These calculated values have been blurred a little, so none is exact

Within approximate HSE06, Cu on Zn's site next to interstitial H in wurtzite ZnO is found to have an energy of the +1/0 transition below the conduction band bottom of 0.78 eV.